Formula & Symmetry & Functional & Result \\
\hline
zirconium iron tin telluride (Zr6Fe9Sn4Te2) & #187 & ML-DFT-r2SCAN & SOC-corrected cohesive energy 4.7 eV atom⁻¹ \\
Pm-3m NiAl(110)/C2/m TaAs2(20-1) & - & ML-r2SCAN+rVV10 & work function of the film minus that of the substrate -0.2 eV \\
delta-Ho2S3 & - & ML-DFT-r2SCAN & electron effective mass for density of states calculations 0.7 m0 \\
V4H6BCrF5O2 & #15 & ML-r2SCAN+rVV10 & volume dependence of the magnetic moment, ∂ln m/∂ln V 0.2 \\